ML-r2SCAN meta-GGA predicts that tetragonal Mn₅Ga₂Al [P4/mmm, no. 123] has an energy of formation of -0.22 eV/atom. ML-r2SCAN meta-GGA gives hexagonal LiLa₉Mg₉Cu₂Ni₆ [P-62m, no. 189] an energy of formation of -0.18 eV/atom. ML-r2SCAN meta-GGA predicts that hexagonal Al₁₅Hf [P-6m2, no. 187] has an energy of formation of -0.02 eV/atom. ML-r2SCAN meta-GGA predicts that monoclinic Cr₃Co₂Ni₁₈Ir₅ [Cm, no. 8] has an energy of formation of 0.01 eV/atom. ML-r2SCAN meta-GGA gives orthorhombic Zr₂PdPt [Amm2, no. 38] an energy of formation of -0.95 eV/atom. ML-r²SCAN+rVV10 gives triclinic PdZrSe₄ [P-1, no. 2] an energy of formation of -0.88 eV/atom. ML-r2SCAN meta-GGA predicts that rhombohedral NaLa₄Pd₁₅ [R-3m, no. 166] has an energy of formation of -0.68 eV/atom. ML-r2SCAN meta-GGA predicts that hexagonal TaNbCAs [P-6m2, no. 187] has an energy of formation of -0.72 eV/atom. ML-r²SCAN+rVV10 predicts that triclinic (H₃O)BCl₄ [P-1, no. 2] has an energy of formation of -1.07 eV/atom. ML-r²SCAN+rVV10 predicts that triclinic NaLaSn₂(P₂S₆)₂ [P1, no. 1] has an energy of formation of -0.78 eV/atom. ML-r²SCAN+U gives triclinic Cs₂K₂YNp₃O₁₂ [P1, no. 1] an energy of formation of -2.92 eV/atom. ML-r²SCAN+rVV10 gives tetragonal Mg₆Ge₄As₉Pd₂ [P-4m2, no. 115] an energy of formation of -0.37 eV/atom. ML-r²SCAN+rVV10 predicts that orthorhombic NbRhP [Pnma, no. 62] has an energy of formation of -1.00 eV/atom. ML-r²SCAN+rVV10 predicts that trigonal Ca₃Bi₆Sb₂ [P-3m1, no. 164] has an energy of formation of -0.52 eV/atom. ML-r2SCAN meta-GGA gives monoclinic Ti₁₅MnSi₁₆ [Cm, no. 8] an energy of formation of -0.74 eV/atom. ML-r²SCAN+U predicts that cubic RaCrO₃ [Im-3, no. 204] has an energy of formation of -2.45 eV/atom.